Values estimated by a neural network for materials that may not exist (not first-principles results):

Calculations on CrMnP (space group P-62m) with ML-r2SCAN yield a Debye temperature of 496 K.

Calculations on La2NiPd3Sb4 (space group P-4m2) with ML-r2SCAN yield an interband ε2 (1.5 eV) of 16.

Calculations on CrCu3GeBiS6 (space group P1) with ML-r2SCAN shifted to the HSE06 gap yield a birefringence at long wavelengths of 0.19.

With ML-r2SCAN, we obtain for Sc3Al2Sn4 (space group P3) an interband ε2 (1.5 eV) of 32.

Calculations on ScZr4AlGe2N (space group C2/m) with ML-PBEsol yield a states at Fermi level of 0.60 per eV per atom.

With ML-DD-r2SCANH with spin-orbit coupling, we obtain for In3AlP4 (space group P-43m) an excess of the least direct gap over the band gap by DD-r2SCANH of 0.00 eV.

Calculations on Hf3BiTeIr3Ru (space group P-62m) with ML-r2SCAN+rVV10 yield a states at Fermi level with spin-orbit coupling of 0.38 per eV per atom.

Calculations on Ba5Y6 (space group Immm) with ML-r2SCAN yield a lowest plasma frequency of 1.0 eV.